| compound | symmetry | theory | zero-point energy (ZPE) [meV atom⁻¹] |
|---|---|---|---|
| tetragonal BaMg5Ag3Pd5 | P4mm, tetragonal | ML-DFT (r2SCAN) | 26.8 |
| monoclinic Pd(YCl4)2 | C2/c, monoclinic | ML-r²SCAN+U | 30.9 |
| Na3CaB6C6 | P312 | ML-DFT (r2SCAN) | 109 |
| Ca3Ga2O6 | I4/mmm | ML-DFT (r2SCAN) | 59.9 |
| orthorhombic AuInSiTe4 | P222, orthorhombic | ML-DFT (r2SCAN) | 23.7 |
| MgCd2S3 | Imm2 | ML-r²SCAN+rVV10 | 37.3 |
| monoclinic AgGaSeS | Cc, monoclinic | ML-DFT (r2SCAN) | 30.9 |
| Bi2Se | P-3m1 | ML-r²SCAN+rVV10 | 15.6 |
| Ba2Sr2Ga3Al3O12Te | P23 | ML-DFT (r2SCAN) | 65.4 |
| K2BaMgI6 | Cmc21 | ML-r²SCAN+rVV10 | 16.0 |
| orthorhombic Ba4Ir3O10 | Cmce, orthorhombic | ML-DFT (r2SCAN) | 53.4 |
| orthorhombic Sc5Si2Se2 | Cmce, orthorhombic | ML-r²SCAN+rVV10 | 38.2 |